1. triclinic Sb26H34Br4Np2 [P-1]: ML-r²SCAN+rVV10 shifted to the HSE06 gap direct optical absorption coefficient α at λ = 589 nm 5.0 per μm